Estimates, from a fitted model

Columns: ML-estimated volume per atom [Å³/atom]; ML-estimated tensile modulus [GPa]; ML-estimated total thermal conductivity [W/(m K)]
Cu$_{2}$V$_{3}$Zn$_{2}$RbO$_{12}$ | 12.9 96 1.8
TiSi$_{3}$Te$_{2}$N$_{2}$O$_{9}$ | 16.2 69 2.8
Cs$_{3}$Cu$_{8}$S$_{6}$ | 21 45.4 1.2
CdCl$_{2}$O$_{6}$S$_{4}$ | 18.5 26.8 1.5
PdNa$_{9}$BaB$_{15}$O$_{30}$ | 11.8 63 2.5
LiGe$_{1.9}$Si$_{0.1}$N$_{3}$ | 11.1 219 14
promethium telluride PmTe | 30 59 17
lithium silver molybdenum fluoride Li$_{2}$AgMoF$_{6}$ | 12.2 46.8 1.5
Na$_{4}$ZrCl$_{0.48}$F$_{7.52}$ | 13.9 56 1.6
AgTm(MoO4)2 | 13.1 82 1.7
copper silver rhodium sulfide CuAg$_{4}$Rh$_{2}$S$_{6}$ | 18.2 59 0.63
HfSeS$_{4}$ | 23 39.6 2.9
Sc$_{0.6}$P$_{0.4}$N$_{0.87}$O$_{0.11}$ | 11.8 217 6.7
Sr3Mn2Al3SbO14 | 12.8 132 1.9
ZnAlAsO$_{5}$ | 12.6 109 3.7
BiAsS$_{4}$ | 24 38.2 1.1
Ge2Te | 26 49.5 3.9
Ti0.9Nb0.1O0.0018 | 17.5 103 12
Ca2Sr0.04Ba0.96O4 | 15.6 121 2.1
GaS$_{0.7}$Se$_{0.3}$ | 22 52 8.0
TeH8As2Cl3O3 | 15.2 15.3 1.1
YFeGe4 | 17.6 142 5.6
K4MgMo3O12 | 16.8 44.6 1.8
tetragonal Zr-Mn-Cr compound ZrMnCr (P4/nmm, #129) | 15.5 159 6.8